K$_2$LiBaBr$_5$ (space group Cmc2$_1$) was studied in ML-r²SCAN+rVV10, where its hole effective mass m$_h$* equals 3.8 m_e. Sr2(ClO2)4·7H2O (space group C2/c) was studied in ML-r²SCAN+rVV10, where its hole effective mass m$_h$* equals 13.7 m_e. Within ML-r²SCAN+U, CaCrF6 (space group P-1) is found to have a hole effective mass m$_h$* of 12.3 m_e. N14H24Cu2O22 (space group P-1) was studied in ML-r²SCAN+rVV10, where its hole effective mass m$_h$* equals 12.5 m_e. C10H20F3NbS2 (space group P-1) was studied in ML-r²SCAN+rVV10, where its hole effective mass m$_h$* equals 13.0 m_e. Within ML-r²SCAN+U, Mn$_4$B$_2$S$_6$O$_{25}$ (space group P$\bar{3}$) is found to have a hole effective mass m$_h$* of 20.1 m_e. Within ML-r²SCAN+rVV10, C$_{16}$H$_{18}$OCl (space group P$\bar{1}$) is found to have a hole effective mass m$_h$* of 8.6 m_e. Within ML-DFT (r2SCAN), Mg$_3$Nb$_4$Tc$_6$O$_{22}$ (space group Cccm) is found to have a hole effective mass m$_h$* of 7.6 m_e. C$_{16}$H$_{12}$F$_3$NO$_4$S (space group P$\bar{1}$) was studied in ML-r²SCAN+rVV10, where its hole effective mass m$_h$* equals 12.5 m_e. Within ML-r²SCAN+rVV10, Cs$_2$Mg$_2$Te$_3$ (space group C2/m) is found to have a hole effective mass m$_h$* of 1.25 m_e. Sr$_3$HfO$_6$ (space group P1) was studied in ML-DFT (r2SCAN), where its hole effective mass m$_h$* equals 5.8 m_e. Within ML-DFT (r2SCAN), LiMgF$_3$ (space group Pm$\bar{3}$m) is found to have a hole effective mass m$_h$* of 3.6 m_e. Within ML-DFT (r2SCAN), KBe$_2$PH$_2$ (space group C2/m) is found to have a hole effective mass m$_h$* of 1.04 m_e. Within ML-r²SCAN+U, Mn5VO12 (space group C2/m) is found to have a hole effective mass m$_h$* of 6.1 m_e. AuLuF6 (space group P-1) was studied in ML-r²SCAN+rVV10, where its hole effective mass m$_h$* equals 8.4 m_e. Tl$_2$SrBr$_2$F$_2$ (space group P$\bar{1}$) was studied in ML-r²SCAN+rVV10, where its hole effective mass m$_h$* equals 1.90 m_e. Within ML-r²SCAN+rVV10, Si19Ge4Se6S35 (space group Fddd) is found to have a hole effective mass m$_h$* of 3.4 m_e. Within ML-r²SCAN+rVV10, Tl$_2$Ca$_3$Br$_8$ (space group C2/m) is found to have a hole effective mass m$_h$* of 2.08 m_e. CdZnInSeBr$_5$ (space group Pc) was studied in ML-r²SCAN+rVV10, averaged at 300 K, where its average hole effective mass equals 2.72 m_e. Within ML-r²SCAN+rVV10, NaF (space group P4/nmm) is found to have a hole effective mass m$_h$* of 3.8 m_e. SnTeS$_4$ (space group P2/c) was studied in ML-r²SCAN+rVV10, where its hole effective mass m$_h$* equals 0.77 m_e. Ta$_2$MoO$_6$ (space group P$\bar{3}$1m) was studied in ML-r²SCAN+U, where its hole effective mass m$_h$* equals 1.54 m_e. Within ML-DFT (r2SCAN), Ba$_2$Ca$_3$Mg$_4$Ge$_8$O$_{25}$ (space group R3) is found to have a hole effective mass m$_h$* of 9.4 m_e. Within ML-r²SCAN+rVV10, Cs$_2$GeB$_4$S$_9$ (space group C2) is found to have a hole effective mass m$_h$* of 2.93 m_e. GaCoGe$_3$As$_6$ (space group P4$_3$32) was studied in ML-r²SCAN+rVV10, where its hole effective mass m$_h$* equals 0.65 m_e. SrSF$_6$ (space group P$\bar{1}$) was studied in ML-DFT (r2SCAN), where its hole effective mass m$_h$* equals 4.6 m_e. BeBrF (space group Imm2) was studied in ML-r²SCAN+rVV10, where its hole effective mass m$_h$* equals 1.47 m_e. Within ML-DFT (r2SCAN), Bi$_2$Zr$_6$O$_{15}$ (space group P$\bar{1}$) is found to have a hole effective mass m$_h$* of 2.70 m_e. La$_2$Nd$_3$Y$_4$O$_{12}$F$_3$ (space group Cmce) was studied in ML-DFT (r2SCAN), where its hole effective mass m$_h$* equals 1.93 m_e. Y$_2$GaBi$_3$Te$_2$Se$_7$ (space group I4$_1$md) was studied in ML-r²SCAN+rVV10, where its hole effective mass m$_h$* equals 0.58 m_e. CaCe$_6$Hg$_3$I$_{13}$Cl (space group P2$_1$) was studied in ML-r²SCAN+rVV10, where its hole effective mass m$_h$* equals 7.7 m_e. Within ML-r²SCAN+U+rVV10, NpVI$_6$ (space group P$\bar{3}$1m) is found to have a hole effective mass m$_h$* of 5.2 m_e.